CaY6Mg10Zn2Cr4 in Pmm2, (001) surface / ML-r2SCAN / work function: 3.17 eV
YMgPd6 intermetallic in P4/mmm, (110) surface / ML-r2SCAN / work function: 4.26 eV
barium tungsten germanide Ba3W2Ge2 in Immm, (001) surface / ML-r2SCAN+rVV10 / work function: 2.14 eV
Ni5Cu2Zn5 in C2/m, (100) surface / ML-r2SCAN / work function: 4.48 eV